# ML estimates for possibly hypothetical materials (not simulated directly)

SrTeAs12Se2S9 (Pmc21) by ML-r2SCAN+rVV10 => effective hole mass 1.97 mₑ
Ge2MoN4 (P42/ncm) by ML-r2SCAN meta-GGA => ΔE_f -0.20 eV atom⁻¹
hafnium nitride (Hf4N3) (C2/m), (100) surface plane by ML-RPBE => DFT-RPBE adsorption energy E_ads of C 1.15 eV
intermetallic Y3ZnGa3Sn2 (P-62m) by ML-r2SCAN meta-GGA => shear modulus 32.8 GPa
monolayer HfS2 on VN(100) by ML-r2SCAN+rVV10 with HSE06 band edges (remark: this method failed a lab check) => Schottky barrier height for electrons 0.26 eV
In0.5Al0.5As/Cd0.875Mg0.125S0.625Se0.375 heterostructure (substrate: InP(001)) by ML-HSE06 + SOC (remark: this method failed a lab check) => conduction band offset of Cd0.875Mg0.125S0.625Se0.375 with respect to In0.5Al0.5As -0.46 eV
PdS2O7 (P21/c), at 300 K by ML-r2SCAN meta-GGA => lattice contribution to thermal conductivity in the isotopically pure limit 1.64 W/(m K)
Im-3m Li(100)/Fm-3m TbAs(100) interface by ML-r2SCAN+rVV10 (remark: this method failed a lab check) => interface separation energy 1.10 J/m^2